# Predictions of a model fitted to DFT for known or invented materials

Zr6Zn2Bi [Immm] was studied in ML-r2SCAN, where its reflectance (650 nm) equals 54.3 %.
Within ML-r2SCAN, LiAu9W2 [P4/mmm, no. 123] is found to have a reflectance (650 nm) of 67.3 %.
Within ML-r2SCAN, Ba3Ni(CN)3 [P63/m] is found to have a reflectance (650 nm) of 29.6 %.
Within ML-r²SCAN+rVV10, Bi2BaAs2 [R-3m, no. 166] is found to have a reflectance (650 nm) of 44.7 %.
La5Pd2Au2 [Cmce] was studied in ML-r2SCAN, where its reflectance (650 nm) equals 63.9 %.
Ti5Mn3Fe7 [P63/mmc] was studied in ML-r2SCAN, where its reflectance (650 nm) equals 60.8 %.
Within ML-r2SCAN, AlRhCa [P4/nmm, no. 129] is found to have a reflectance (650 nm) of 63.0 %.
Within ML-r2SCAN, Ga2Pt3Ca [P6/mmm, no. 191] is found to have a reflectance (650 nm) of 67.2 %.